* a-AgS (atomic ratio Ag:S = 9:91): ML-r²SCAN+rVV10 (remark: a learned potential made the glass) mass per unit volume 2.69 g/cm³
* amorphous Ta51Si26Ti13Zr10 oxide: ML-r²SCAN+rVV10 (remark: a learned potential made the glass) mass per unit volume 5.59 g/cm³
* a-Sr–Hf–Mg–O–N (30.9 at.% Sr, 13.7 at.% Hf, 4.4 at.% Mg, 27 at.% O and 23.9 at.% N): ML-r²SCAN+rVV10 (remark: a learned potential made the glass) mass per unit volume 5.65 g/cm³
* amorphous Ta78Ba22 oxide: ML-r²SCAN+rVV10 (remark: a learned potential made the glass) mass per unit volume 7.20 g/cm³